Calculated results with some random noise added

1. TiO2 (I41/amd), diffusing Br interstitials [+1], anatase: approximate HSE06 migration barrier (in all three dimensions) 0.33 eV
2. α-Al2O3, complex of Y substituting for Al and Zn replacing an Al atom: approximate HSE06 transition level above valence band (0/-1) 1.68 eV
3. monoclinic HfO2 (P21/c), Lu on Hf's site next to Ti on Hf's site: approximate HSE06 location of ε(+2/+1) above the valence band edge 0.47 eV
4. monoclinic ZrO2, vacant oxygen site beside magnesium at a zirconium site: approximate HSE06 (remark: the host may rearrange around Mg_Zr–v_O(+2); the host may rearrange around Mg_Zr(+2)) Fermi-level-dependent binding energy at the host's own trapped hole's level 0.65 eV
5. Y3Al5O12 (Ia-3d), interstitial titanium diffusion, garnet, charge +2, unpaired electrons: 2: approximate HSE06 migration barrier (in all three dimensions) 0.96 eV
6. bixbyite Sc2O3, first-neighbour pair formed by substitutional N on the O site and a single Zr atom replacing Sc: approximate HSE06 binding energy of the +1 complex 0.32 eV
7. SiGe, ordered as zinc blende (the real alloy is random), F_i interstitial beside the silicon vacancy: approximate HSE06 (remark: v_Si–F_i(+1) can rearrange into a lower defect; F_i(+1) can rearrange into a lower defect; F_i can rearrange into a lower defect) pair binding energy at total charge +1 1.07 eV
8. bulk 2H-WS2, 0 state of substitutional Se on the S sublattice diffusing with a S vacancy: approximate r2SCAN (remark: At the highest saddle the closed shell isn't the lowest electronic state; If the spin changes on the way, to 2 unpaired electrons, the barrier in r2SCAN could be as low as 3.18 eV; If the spin changes on the way, to 2 unpaired electrons, the barrier in HSE06 could be as low as 3.23 eV) activation energy for migration (within the (0 0 1) plane) 2.97 eV
9. SiO2, interstitial Pt atoms in charge state +2, α-quartz: approximate r2SCAN migration barrier (along [0 0 1]) 0.61 eV
10. rutile GeO2, nitrogen atom occupying an oxygen site: approximate HSE06 0/-1 level relative to the VBM 2.5 eV
11. zinc-blende GaAs (F-43m), single C atom replacing As directly beside an interstitial H atom: approximate HSE06 binding energy associated with C_As(-1) + H_i(+1) → C_As–H_i(0) 1.54 eV
12. cubic Y2O3 (Ia-3), zirconium at an yttrium site next to a V_O vacancy: approximate HSE06 E(+1/0) − E_VBM 5.15 eV